Surrogate-model predictions

| compound | method | remark | work of separation W_sep [J m⁻²] |
|---|---|---|---|
| tetragonal MoSi2(101)/orthorhombic InGaN2(010) [wurtzite (10-10)] interface | ML-predicted r2SCAN+rVV10 | this method failed a lab check: work of separation | 2.55 |
| SiO2(100) [P4_12_12]/rhombohedral LiCoO2(0001) interface | ML-predicted r2SCAN+rVV10 | - | 1.42 |
| Pna21 ZnGeN2(010) on C2/c Ta2O5(110) | ML-predicted r2SCAN+rVV10 | - | 1.3 |
| P-421c Pd4Se(100) on P6/mmm HfB2(11-20) | ML-predicted r2SCAN+rVV10 | - | 4.5 |
| Pnma Ru4Si3(001) on Ibam Ti6Ge5(010) | ML-predicted r2SCAN+rVV10 | - | 4.18 |
| P-6m2 NbN(10-12) on I4/mmm SrGa4(101) | ML-predicted r2SCAN+rVV10 | - | 3.13 |
| tetragonal PaAs2(001)/tetragonal W2B(001) interface | ML-predicted r2SCAN+rVV10 | - | 4.11 |
| fcc Ag(110)/tetragonal PrOBr(001) interface | ML-predicted r2SCAN+rVV10 | this method failed a lab check: work of separation | 0.41 |
| cubic LaPd3(100)/orthorhombic P2O5(100) interface | ML-predicted r2SCAN+rVV10 | this method failed a lab check: work of separation | 0.7 |
| TaSi2(10−11) (C40 structure)/Pb(111) interface | ML-predicted r2SCAN+rVV10 | this method has passed no lab check, and failed one on pairs that react | 1.48 |
| Fd-3m MgAl2O4(100) on R-3m Cs2O(10-14) | ML-predicted r2SCAN+rVV10 | - | 1.26 |
| orthorhombic perovskite NaMgF3(001)/cubic Li3Sb(110) interface | ML-predicted r2SCAN+rVV10 | - | 0.66 |
| hexagonal LaZn5(0001)/hexagonal Ta2GaC(0001) interface | ML-predicted r2SCAN+rVV10 | - | 4.28 |
| P6/mmm NbB2(10-11) on P212121 GeF2(011) | ML-predicted r2SCAN+rVV10 | this method failed a lab check: work of separation | 0.8 |
| rhombohedral Fe2O3(10-11)/orthorhombic MoO3(100) interface | ML-predicted r2SCAN+rVV10 | - | 0.32 |
| hexagonal YB2(10-11)/cubic Rb2O(110) interface | ML-predicted r2SCAN+rVV10 | this method failed a lab check: work of separation | 1.44 |
| Pd2Si(0001) (Fe2P structure)/TiN(001) interface | ML-predicted r2SCAN+rVV10 | this method has passed no lab check, and failed one on pairs that react | 1.98 |
| β′-NbRu(101)/tetragonal Ta3B2(110) interface | ML-predicted r2SCAN+rVV10 | - | 5.98 |
| rock-salt NdTe(100)/cubic NdSe(100) interface | ML-predicted r2SCAN+rVV10 | - | 0.84 |
| fcc Al(110)/TaN(10-10) [P-62m] interface | ML-predicted r2SCAN+rVV10 | - | 3.6 |
| hexagonal Ho(10-10)/orthorhombic Y3Ge5(001) interface | ML-predicted r2SCAN+rVV10 | - | 2.61 |
| delafossite PtCoO2(0001)/α-AlAsO4(01-12) interface | ML-predicted r2SCAN+rVV10 | this method failed a lab check: work of separation | 2.98 |
| I41/a SrMoO4(001) on P41212 MgAs4(101) | ML-predicted r2SCAN+rVV10 | - | 0.68 |
| PdCoO2(01−12) (delafossite structure)/Ni(111) interface | ML-predicted r2SCAN+rVV10 | this method has passed no lab check, and failed one on pairs that react | 2.67 |
| R-3c Ni3C(01-12) on R-3m Bi2GeTe4(0001) | ML-predicted r2SCAN+rVV10 | this method failed a lab check: work of separation | 1.67 |
| hexagonal CuS(0001)/orthorhombic InGaN2(010) [wurtzite (10-10)] interface | ML-predicted r2SCAN+rVV10 | this method failed a lab check: work of separation | 1.63 |
| SrMoO3(110) (cubic perovskite structure)/Pt(001) interface | ML-predicted r2SCAN+rVV10 | this method has passed no lab check, and failed one on pairs that react | 2.28 |
| cubic CsF(100)/cubic Rb2Te(111) interface | ML-predicted r2SCAN+rVV10 | - | 0.18 |
| MoC(10−11) (tungsten carbide structure)/W(110) interface | ML-predicted r2SCAN+rVV10 | this method has passed no lab check, and failed one on pairs that react | 4.77 |
| P63/mmc AuSn(10-10) on P42/mnm MoO2(001) | ML-predicted r2SCAN+rVV10 | - | 1.08 |
| cubic V3Si(100)/hexagonal Nb3Se4(10-10) interface | ML-predicted r2SCAN+rVV10 | - | 2.2 |
| tetragonal CuAu(110)/B2 TiRe(110) interface | ML-predicted r2SCAN+rVV10 | - | 4.26 |